1. Si1−xGex (x = 0.65625)/Si1−xGex (x = 0.75) heterostructure, pseudomorphic on GaAs(110): ML-HSE06 + SOC (remark: this method failed a lab check) VBO (Si0.34375Ge0.65625 relative to Si0.25Ge0.75) -0.06 eV
2. gallium arsenide/In0.3125Al0.375Ga0.3125P heterostructure, pseudomorphic on GaAs(110): ML-HSE06 + SOC (remark: this method failed a lab check) VBO (GaAs relative to In0.3125Al0.375Ga0.3125P) 0.64 eV
3. indium arsenide/In0.4375Ga0.5625As0.75Sb0.25 heterostructure, pseudomorphic on InP(110): ML-HSE06 + SOC (remark: this method failed a lab check) VBO (InAs relative to In0.4375Ga0.5625As0.75Sb0.25) -0.13 eV
4. Hg0.125Zn0.8125Mg0.0625Se/aluminum phosphide heterostructure, pseudomorphic on GaP(001): ML-HSE06 + SOC (remark: this method failed a lab check) VBO (Hg0.125Zn0.8125Mg0.0625Se relative to AlP) 0.43 eV
5. indium antimonide/AlAs1−xSbx (x = 0.5625) heterostructure, pseudomorphic on InP(001): ML-HSE06 + SOC (remark: this method failed a lab check) VBO (InSb relative to AlAs0.4375Sb0.5625) 1.15 eV
6. AlAs1−xPx (x = 0.8125)/aluminum phosphide heterostructure, pseudomorphic on GaP(110): ML-HSE06 + SOC (remark: this method failed a lab check) VBO (AlAs0.1875P0.8125 relative to AlP) 0.19 eV
7. In0.1875Al0.125Ga0.6875As/Hg0.3125Zn0.6875S on In0.3125Al0.6875As0.9375P0.0625(001): ML-HSE06 + SOC (remark: this method failed a lab check) VBO (In0.1875Al0.125Ga0.6875As relative to Hg0.3125Zn0.6875S) 0.89 eV
8. In0.4375Al0.5625As0.25Sb0.75/InxAl1−xAs (x = 0.6875) heterostructure, pseudomorphic on In0.25Al0.75Sb(001): ML-HSE06 + SOC (remark: this method failed a lab check) VBO (In0.4375Al0.5625As0.25Sb0.75 relative to In0.6875Al0.3125As) 0.17 eV